Estimates for ideal, clean interfaces

Task: estimate the ML-predicted r2SCAN+rVV10 result for tetragonal BaNb$_{4}$O$_{6}$(001)/cubic RuSe$_{2}$(100) (remark: this method failed a lab check: work of separation).
Answer: work of separation per unit area 1.1 J m-2

Q: What does ML-predicted r2SCAN+rVV10 give for hexagonal Hf$_{5}$Al$_{3}$N(10-10)/hexagonal Ti$_{2}$AlN(0001)?
A: The work of separation per unit area is 4.1 J m-2.